Crystal & Theory & Remark & Electron barrier [eV] \\
\hline
a-Al0.6Hf0.4O1.24N0.31 deposited on 4H-SiC & ML-r2SCAN with hybrid band edges & a learned potential made the glass; this method failed a lab check & 0.71 \\
a-Sc0.6Si0.4O1.03N0.44 deposited on SiGe3 & ML-r2SCAN with hybrid band edges & a learned potential made the glass; this method failed a lab check & 2.34 \\
a-Si0.8Ta0.2O2.1 deposited on 4H-SiC & ML-r2SCAN with hybrid band edges & a learned potential made the glass; this method failed a lab check & 1.90 \\
amorphous Nb0.8Ba0.2O2.2 on GaSb & ML-r2SCAN with hybrid band edges & a learned potential made the glass; this method failed a lab check & 1.02 \\
amorphous Ga0.8Si0.2O1.16N0.29 on 4H-SiC & ML-r2SCAN with hybrid band edges & a learned potential made the glass; this method failed a lab check & -0.58 \\
a-La0.7Er0.3O1.5 deposited on GaN & ML-r2SCAN with hybrid band edges & a learned potential made the glass; this method failed a lab check; 4f levels left out & 1.61 \\
amorphous Al0.7Y0.3O0.91N0.39 on SiGe & ML-r2SCAN with hybrid band edges & a learned potential made the glass; this method failed a lab check & 1.74 \\
a-Y0.6Nb0.4O1.16N0.5 deposited on InGaAs2 & ML-r2SCAN with hybrid band edges & a learned potential made the glass; this method failed a lab check & 1.75 \\
a-Be0.5Zr0.5O1.09N0.27 deposited on GaN & ML-r2SCAN with hybrid band edges & a learned potential made the glass; this method failed a lab check & 1.21 \\
a-Sc0.8Lu0.2O1.5 deposited on GaN & ML-r2SCAN with hybrid band edges & a learned potential made the glass; this method failed a lab check & 1.66 \\
a-Sc0.7Sn0.3O1.65 deposited on 4H-SiC & ML-r2SCAN with hybrid band edges & a learned potential made the glass; this method failed a lab check & -0.27 \\
a-LaLuO3 deposited on GaN & ML-r2SCAN with hybrid band edges & a learned potential made the glass; this method failed a lab check & 1.59 \\
amorphous Si0.9B0.1O0.43N1.01 on monolayer WSe2 & ML-r2SCAN with hybrid band edges & a learned potential made the glass; this method failed a lab check & 1.64 \\
a-Si0.7Zn0.3O1.03N0.44 deposited on 4H-SiC & ML-r2SCAN with hybrid band edges & a learned potential made the glass; this method failed a lab check & 1.24 \\
amorphous Pr0.6Mg0.4O1.3 on monolayer WS2 & ML-r2SCAN with hybrid band edges & a learned potential made the glass; this method failed a lab check; 4f levels left out & 3.17 \\
amorphous Al0.7In0.3O1.5 on Ge7Sn & ML-r2SCAN with hybrid band edges & a learned potential made the glass; this method failed a lab check & 1.48 \\
a-Sc0.7Ge0.3O1.65 deposited on GaN & ML-r2SCAN with hybrid band edges & a learned potential made the glass; this method failed a lab check & 1.74 \\
a-Dy0.8Ge0.2O1.6 deposited on InGaP2 & ML-r2SCAN with hybrid band edges & a learned potential made the glass; this method failed a lab check; 4f levels left out & 1.61 \\
amorphous Tm0.6Hf0.4O1.7 on 4H-SiC & ML-r2SCAN with hybrid band edges & a learned potential made the glass; this method failed a lab check; 4f levels left out & 0.43 \\
a-CaO deposited on InGaAs2 & ML-r2SCAN with hybrid band edges & a learned potential made the glass; this method failed a lab check & 2.14 \\
a-YO1.09N0.27 deposited on 1L MoTe2 & ML-r2SCAN with hybrid band edges & a learned potential made the glass; this method failed a lab check & 2.40 \\
a-P0.8Ti0.2O2.4 deposited on Si3Ge & ML-r2SCAN with hybrid band edges & a learned potential made the glass; this method failed a lab check & 1.99 \\
a-La0.9Tb0.1O0.91N0.39 deposited on GaP & ML-r2SCAN with hybrid band edges & a learned potential made the glass; this method failed a lab check; 4f levels left out & 0.34 \\
a-Ba0.6Hf0.4O1.4 deposited on 1L WS2 & ML-r2SCAN with hybrid band edges & a learned potential made the glass; this method failed a lab check & 3.20 \\